Values estimated by a neural network for materials that may not exist:

compound, functional, remark, electron Schottky barrier [eV]
"KYS₂(0001) (R3̄m) with a Ni₃C(011̄2) (R3̄c) overlayer, fit 2", ML-r2SCAN+rVV10 with HSE06 band edges, this method failed a lab check, 2.9
P213 CoSi(111) on F-43m ZnSe(110), ML-r2SCAN+rVV10 with HSE06 band edges, this method failed a lab check, 0.9
ScNiSb(110) (F4̄3m) with a Sb(0001) (R3̄m) overlayer, ML-r2SCAN+rVV10 with HSE06 band edges, this method failed a lab check, 0.2
NaMgAs(101) (P4/nmm) with an YPd₃(111) (Pm3̄m) overlayer, ML-r2SCAN+rVV10 with HSE06 band edges, this method failed a lab check, 0.6
GeO₂(101̄1) (P3₁21) with a NbB(010) (Cmcm) overlayer, ML-r2SCAN+rVV10 with HSE06 band edges, this method failed a lab check, 0.4
Pr₂O₃(110) (Ia3̄) with an Au(110) (Fm3̄m) overlayer, ML-r2SCAN+rVV10 with HSE06 band edges, this method failed a lab check; 4f levels left out, 2.4
Bi₂Se₃(0001) (R3̄m) with a Ba₂Nb₅O₉(001) (P4/mmm) overlayer, ML-r2SCAN+rVV10 with HSE06 band edges, this method failed a lab check, -1.0
P63/mmc Ti3Al(0001) on Pna21 MgSiN2(100), ML-r2SCAN+rVV10 with HSE06 band edges, this method failed a lab check, 2.4
P42/mnm TaO2(100) on F-43m ZnS(100), ML-r2SCAN+rVV10 with HSE06 band edges, this method failed a lab check, 1.2
P63/mmc Nb4AlC3(0001) on P63mc AlN(10-10), ML-r2SCAN+rVV10 with HSE06 band edges, this method failed a lab check, 2.5
ZnS(0001)A (P6₃mc) [4H polytype] with a Nb₅B₆(010) (Cmmm) overlayer, ML-r2SCAN+rVV10 with HSE06 band edges, this method failed a lab check, 1.5
ZnO(112̄0) (P6₃mc) with a V(110) (Im3̄m) overlayer, ML-r2SCAN+rVV10 with HSE06 band edges, this method failed a lab check, -0.1
P63/mmc La(0001) on Ia-3 Ho2O3(110), ML-r2SCAN+rVV10 with HSE06 band edges, this method failed a lab check; 4f levels left out, 1.0
SrAu₂O₄(110) (I4₁/a) with a ZrN(100) (Fm3̄m) overlayer, ML-r2SCAN+rVV10 with HSE06 band edges, this method failed a lab check, 1.2
SnWO₄(100) (Pnna) with a Ba₂Nb₅O₉(001) (P4/mmm) overlayer, ML-r2SCAN+rVV10 with HSE06 band edges, this method failed a lab check, 0.1
P63/mmc Hf(10-10) on I41/amd TiO2(112), ML-r2SCAN+rVV10 with HSE06 band edges, this method failed a lab check, 0.1
YVO₄(110) (I4₁/amd) with a Ti₃Al(101̄0) (P6₃/mmc) overlayer, ML-r2SCAN+rVV10 with HSE06 band edges, this method failed a lab check, 0.4
AgCoO₂(0001) (P6₃/mmc) with a PaIr₃(110) (Pm3̄m) overlayer, ML-r2SCAN+rVV10 with HSE06 band edges, this method failed a lab check, 1.3
AgCu₂PS₄(110) (Pmn2₁) with a Ni₂Si(100) (Pnma) overlayer, ML-r2SCAN+rVV10 with HSE06 band edges, this method failed a lab check, 1.6
ZnS(110) (F4̄3m) with a PrHg(110) (Pm3̄m) overlayer, ML-r2SCAN+rVV10 with HSE06 band edges, this method failed a lab check; 4f levels left out, 1.1
BaTe₃(100) (P4̄2₁m) with a TaC(100) (Fm3̄m) overlayer, ML-r2SCAN+rVV10 with HSE06 band edges, this method failed a lab check, 0.4
NdSe₂(100) (P2₁/c) with a Hf₂S(101̄0) (P6₃/mmc) overlayer, ML-r2SCAN+rVV10 with HSE06 band edges, this method failed a lab check; 4f levels left out, -0.2
I4/mcm Mo2B(101) on F-43m SiC(110), ML-r2SCAN+rVV10 with HSE06 band edges, this method failed a lab check, 0.6
AlSb(110) (F4̄3m) with a Pt₂Si(101) (I4/mmm) overlayer, ML-r2SCAN+rVV10 with HSE06 band edges, this method failed a lab check, 1.0